Calculated results with some random noise added

{"compound": "baddeleyite-type HfO2", "system": "N_O-Al_Hf", "method": "approximate HSE", "remark": "Al_Hf–N_O(+4) has rearranged away from the named sites", "pair binding energy for Al_Hf× + N_O•••• → (Al_Hf-N_O)•••• (isolated defects minus complex) [eV]": 3.39}
{"compound": "AlN", "space_group": "P63mc", "system": "B migration by the interstitial mechanism, wurtzite, charge +3", "method": "approximate r²SCAN", "2D migration barrier in the (0 0 1) plane [eV]": 0.98}